{"formula": "orthorhombic Bi3NiSr2", "sg": "Pmm2", "xc": "ML-r2SCAN+rVV10", "bare plasma frequency ω_pl [eV]": 3.09}
{"formula": "SrLa5Zn6", "sg": "P2/m", "xc": "ML-r²SCAN", "bare plasma frequency ω_pl [eV]": 3.00}
{"formula": "trigonal PdRh4Sn3Sr2", "sg": "P3m1", "xc": "ML-r²SCAN", "bare plasma frequency ω_pl [eV]": 3.42}
{"formula": "rhombohedral Au12Ba7Rh3Zn12", "sg": "R-3m", "xc": "ML-r²SCAN", "bare plasma frequency ω_pl [eV]": 2.90}
{"formula": "rhombohedral AlAu5Ba3Cu2La", "sg": "R3m", "xc": "ML-r²SCAN", "bare plasma frequency ω_pl [eV]": 3.33}
{"formula": "monoclinic HgNTh", "sg": "P21/m", "xc": "ML-r²SCAN", "bare plasma frequency ω_pl [eV]": 3.37}
{"formula": "rhombohedral Hf4V9", "sg": "R-3m", "xc": "ML-r²SCAN", "bare plasma frequency ω_pl [eV]": 2.14}
{"formula": "tetragonal Mg2MoPt9", "sg": "P4/mmm", "xc": "ML-r²SCAN", "bare plasma frequency ω_pl [eV]": 3.70}
{"formula": "tetragonal Al4AsBa2Sb3", "sg": "P-4m2", "xc": "ML-r²SCAN", "bare plasma frequency ω_pl [eV]": 4.21}
{"formula": "hexagonal Au2Mn3Sc", "sg": "P6/mmm", "xc": "ML-r²SCAN", "bare plasma frequency ω_pl [eV]": 3.12}
{"formula": "orthorhombic Ag2CaSi9", "sg": "Pmmm", "xc": "ML-r²SCAN", "bare plasma frequency ω_pl [eV]": 3.34}
{"formula": "orthorhombic Hf2IrPt", "sg": "Cmcm", "xc": "ML-r²SCAN", "bare plasma frequency ω_pl [eV]": 3.91}
{"formula": "ScCu5Ba2", "sg": "P4/mmm", "xc": "ML-r²SCAN", "bare plasma frequency ω_pl [eV]": 3.61}
{"formula": "NiRh2", "sg": "C2/m", "xc": "ML-r²SCAN", "bare plasma frequency ω_pl [eV]": 5.25}
{"formula": "tetragonal Al2Ba5Sb", "sg": "I4/mcm", "xc": "ML-r²SCAN", "bare plasma frequency ω_pl [eV]": 1.35}
{"formula": "orthorhombic GaLaRu2", "sg": "Pmma", "xc": "ML-r²SCAN", "bare plasma frequency ω_pl [eV]": 3.60}
{"formula": "rhombohedral CoMn2SnTi4", "sg": "R-3m", "xc": "ML-r²SCAN", "bare plasma frequency ω_pl [eV]": 2.75}
{"formula": "hexagonal Co6CuGa2", "sg": "P6/mmm", "xc": "ML-r²SCAN", "bare plasma frequency ω_pl [eV]": 5.41}
{"formula": "Al4SiSbIrPd12Ru", "sg": "Cm", "xc": "ML-r²SCAN", "bare plasma frequency ω_pl [eV]": 3.29}
{"formula": "MnFeSn", "sg": "P-4m2", "xc": "ML-r²SCAN", "bare plasma frequency ω_pl [eV]": 3.29}
{"formula": "tetragonal Nb2SnV", "sg": "P42/mmc", "xc": "ML-r²SCAN", "bare plasma frequency ω_pl [eV]": 2.41}
{"formula": "cubic In3Nb12Ta", "sg": "Fm-3", "xc": "ML-r²SCAN", "bare plasma frequency ω_pl [eV]": 2.79}
{"formula": "LaSc7", "sg": "Fm-3m", "xc": "ML-r²SCAN", "bare plasma frequency ω_pl [eV]": 2.38}
{"formula": "tetragonal Sb5ThY4", "sg": "I4/m", "xc": "ML-r²SCAN", "ħω_p (r²SCAN) [eV]": 3.31}
{"formula": "monoclinic Ga4In3V9", "sg": "Pm", "xc": "ML-r²SCAN", "bare plasma frequency ω_pl [eV]": 1.32}
{"formula": "Ru4Cu2Sn", "sg": "P21/m", "xc": "ML-r²SCAN", "bare plasma frequency ω_pl [eV]": 3.32}
{"formula": "Pd3Bi5Te", "sg": "P3m1", "xc": "ML-r²SCAN", "bare plasma frequency ω_pl [eV]": 4.61}
{"formula": "rhombohedral CS3Se3Y8", "sg": "R-3m", "xc": "ML-r²SCAN", "bare plasma frequency ω_pl [eV]": 2.62}
{"formula": "rhombohedral AuSbSn2", "sg": "R3m", "xc": "ML-r²SCAN", "bare plasma frequency ω_pl [eV]": 7.13}
{"formula": "orthorhombic CuNi6Zn5", "sg": "Immm", "xc": "ML-r²SCAN", "bare plasma frequency ω_pl [eV]": 5.36}
{"formula": "cubic AgLa8PdPt", "sg": "Fd-3m", "xc": "ML-r²SCAN", "bare plasma frequency ω_pl [eV]": 1.98}
{"formula": "tetragonal Ga2SiTi5", "sg": "I4/mcm", "xc": "ML-r²SCAN", "bare plasma frequency ω_pl [eV]": 2.21}